Approximate values from a learned model for real and hypothetical materials

ScCu₂Ga on 3C-SiC(001)
functional: ML-r2SCAN with HSE06 band edges
remark: this method failed a lab check
n-SBH: 0.30 eV

tetragonal Hf₄Ru₃Rh [I4/mmm, no. 139]
functional: ML-r²SCAN
formation energy per atom: -0.87 eV/atom

Al0.125Ga0.875Sb/In0.8125Ga0.1875P on InAs0.9375Sb0.0625(001)
functional: ML-HSE06 with spin–orbit coupling
remark: this method failed a lab check
valence band lineup (Al₀.₁₂₅Ga₀.₈₇₅Sb measured from In₀.₈₁₂₅Ga₀.₁₈₇₅P): 0.68 eV

YIn on InGaP₂(001)
functional: ML-r2SCAN with HSE06 band edges
remark: this method failed a lab check
n-SBH: 0.50 eV

Ba2PtGa10 [I4/mmm]
functional: ML-r²SCAN
plasma frequency: 4.38 eV

monoclinic BeGa₄S₇ [C2, no. 5]
functional: ML-r2SCANh
static dielectric constant κ: 8.5

orthorhombic Cu₂BaSiTe₂Se₂ [Amm2, no. 38], Te vacancy, in the growth that favours it most
functional: ML-r2SCAN+rVV10 with HSE06 band edges
remark: further charges may be stable
defect formation energy with E_F halfway between the VBM and CBM: 1.96 eV

amorphous Co57Hf24Zr11Zn8 oxide
functional: ML-r2SCAN+rVV10
remark: a learned potential made the glass
formation energy per atom: -2.57 eV/atom